Neural-network predictions for real and hypothetical materials (not first-principles results):

* BaAgVS₃ (space group P2₁/m): ML-r²SCAN+rVV10 cohesive energy including spin-orbit coupling 4.57 eV/atom